A fitted model's guesses for possibly hypothetical materials (not calculations)

Interstitial H in Ag4CdGe2S7 (Cc) was studied in an ML model of the study of a defect (r2SCAN, against HSE06's band edges) (remark: further charges may be stable), where its E_f(defect) at EF = (EV + EC)/2 for the most favorable chemical potentials equals 0.99 eV. Within ML-r2SCAN with HSE06 band edges, a magnesium-on-arsenic antisite (MgAs) in KMg3Cd7SbAs6 (P-1, no. 2) (in the growth limit that most favours this defect) (remark: further charges may be stable) is found to have a defect formation enthalpy with the Fermi energy at midgap of 1.85 eV. A nitrogen-for-oxygen substitution (NO) in Sc2Si2O7 (C2/m, no. 12) (in the growth limit that most favours this defect) was studied in ML-r2SCAN with HSE06 band edges (remark: further charges may be stable), where its defect formation enthalpy with the Fermi energy at midgap equals 1.97 eV. A zirconium-for-aluminum substitution (ZrAl) in Ga3AlSb4 (P-43m, no. 215) (in the growth limit that most favours this defect) was studied in ML-r2SCAN+rVV10 with HSE06 band edges (remark: further charges may be stable), where its defect formation enthalpy with the Fermi energy at midgap equals 2.21 eV.